To the reader: each result here is what a machine-learned model estimates the named functional would give, not a calculation or measurement. Some random noise has been added.

Surrogate HSE | a hafnium-on-germanium substitution neighboring tungsten in an interstitial position in zinc-blende Si0.5Ge0.5 (ordered alloy phase) | binding energy (isolated defects minus complex) for neutral defects | about 0.9 eV
Next is a film of Ba(110) on rock salt-structured MgO(001) with 1.67 ML of F at the interface (remark: not checked against measurements), where surrogate r²SCAN puts the relaxed film-substrate work of separation at 0.3 J m⁻².
Question: For a defect pair of substitutional silicon on the nitrogen site and substitutional arsenic on the nitrogen site in c-boron nitride, what is the binding energy (positive if they attract) (between neutral defects) in surrogate HSE? Answer: 1.6 eV.
Q: What is the surrogate HSE pair binding energy (energy released on pairing) for neutral pair from neutral constituents for Ca on Zn's site next to interstitial Cr in wurtzite ZnO (P63mc)? A: 0.7 eV.
The total binding energy that surrogate HSE assigns to the Ge2N2V complex in elemental silicon (Si) (remark: all defects neutral) is about 6.0 eV.
For the vacancy-dopant cluster AlMg2V in diamond cubic Si (Fd3̄m, cubic), the total binding energy (neutral cluster relative to all its separate neutral parts, positive if bound) expected from surrogate HSE is 4.9 eV.
